ML estimates

[ML-r2SCAN meta-GGA] Cl2 Hf6 I4 N3 (space group #215): resistivity ρ at 300 K = 113 μΩ·cm
[ML-PBEsol with spin–orbit coupling] ZrPdIn2 (space group P4/mmm): resistivity ρ at 300 K = 18.6 μΩ·cm
[ML-r2SCAN meta-GGA] Au1 Pt2 Sc12 Te12 Ti3 (space group #1): resistivity ρ at 300 K = 166 μΩ·cm
[ML-r2SCAN meta-GGA] Ca1 Li1 (space group #63): resistivity ρ at 300 K = 12.7 μΩ·cm
[ML-DFT (PBEsol)] Ag2 Al1 Sc1 (space group #194): resistivity ρ at 300 K = 25.5 μΩ·cm
[ML-r2SCAN meta-GGA] Rh5 Si3 (space group #55): resistivity ρ at 300 K = 78 μΩ·cm
[ML-r2SCAN meta-GGA] Co1 Fe2 Ru1 (space group #63): resistivity ρ at 300 K = 27.6 μΩ·cm
[ML-r2SCAN meta-GGA] Mg1 Pd5 S1 (space group #123): resistivity ρ at 300 K = 24.5 μΩ·cm
[ML-r2SCAN meta-GGA] Ta1 Te3 (space group #221): resistivity ρ at 300 K = 45.6 μΩ·cm
[ML-r2SCAN meta-GGA] lanthanum diantimonide (space group #63): resistivity ρ at 300 K = 41.5 μΩ·cm
[ML-r2SCAN meta-GGA] Al7 Au1 Ca2 (space group #99): resistivity ρ at 300 K = 17.3 μΩ·cm
[ML-r2SCAN meta-GGA] PdAuAl (space group P-62m): resistivity ρ at 300 K = 11.9 μΩ·cm
[ML-r2SCAN meta-GGA] Cu2 Ga3 La1 (space group #191): resistivity ρ at 300 K = 18.6 μΩ·cm
[ML-DFT (PBEsol)] C2 Nb3 Sn1 (space group #194): resistivity ρ at 300 K = 29.4 μΩ·cm
[ML-r2SCAN meta-GGA] Ni2 Se1 Y2 (space group #166): resistivity ρ at 300 K = 53 μΩ·cm
[ML-DFT (PBEsol)] Sc4 Se3 Si1 (space group #139): resistivity ρ at 300 K = 21.3 μΩ·cm
[ML-r2SCAN meta-GGA] Mn2 Nb13 Ni10 Pt3 Si2 (space group #123): resistivity ρ at 300 K = 49 μΩ·cm
[ML-DFT (PBEsol)] Bi1 Ni4 Sb3 (space group #187): resistivity ρ at 300 K = 11.8 μΩ·cm
[ML-DFT (PBEsol)] N2 O1 Pt3 Ru3 (space group #121): resistivity ρ at 300 K = 17.7 μΩ·cm
[ML-r2SCAN meta-GGA] Au4 Zn2 Zr3 (space group #12): resistivity ρ at 300 K = 43.4 μΩ·cm
[ML-r2SCAN meta-GGA] dipalladium silicide (space group #187): resistivity ρ at 300 K = 16.9 μΩ·cm
[ML-r2SCAN meta-GGA] Ag1 Sb2 Se1 (space group #129): resistivity ρ at 300 K = 33.8 μΩ·cm
[ML-r2SCAN meta-GGA] Ge1 S2 Sc3 (space group #12): resistivity ρ at 300 K = 20.0 μΩ·cm
[ML-PBEsol with spin–orbit coupling] Pt1 Y2 (space group #140): resistivity ρ at 300 K = 119 μΩ·cm